Estimated by a model fitted to DFT

Cs (110)/Sr2NI (0001) interface | ML-estimated r²SCAN+rVV10 (remark: this method failed a lab check: work of separation) | W_sep 0.36 J m⁻²
CdTe (110)/CdCN2 (11-20) interface | ML-estimated r²SCAN+rVV10 | W_sep 0.44 J m⁻²
Ta2Se (001)/Ho (10-11) interface | ML-estimated r²SCAN+rVV10 | W_sep 1.64 J m⁻²
HoTl (100)/YPt2 (110) interface | ML-estimated r²SCAN+rVV10 | W_sep 3.7 J m⁻²
Cr5B3 (101)/MgGeN2 (010) interface | ML-estimated r²SCAN+rVV10 (remark: this method failed a lab check: work of separation) | W_sep 3.29 J m⁻²
C2/m MnPS3(001) on Pm-3m CsAu(110) | ML-estimated r²SCAN+rVV10 | W_sep 0.36 J m⁻²
Ta2Ni (110)/SnWO4 (010) interface | ML-estimated r²SCAN+rVV10 (remark: this method failed a lab check: work of separation) | W_sep 2.48 J m⁻²
MgTi2O5 (110)/FeP2 (010) interface | ML-estimated r²SCAN+rVV10 | W_sep 1.07 J m⁻²
Ti3AlN (100)/TmAu (111) interface | ML-estimated r²SCAN+rVV10 | W_sep 2.67 J m⁻²
RuGe (110)/GaF3 (10-14) interface | ML-estimated r²SCAN+rVV10 | W_sep 0.74 J m⁻²
Pt (100)/hexagonal Co (10-11) interface | ML-estimated r²SCAN+rVV10 | W_sep 4.72 J m⁻²
LiZn (110)/B6As (01-12) interface | ML-estimated r²SCAN+rVV10 (remark: this method failed a lab check: work of separation) | W_sep 2.31 J m⁻²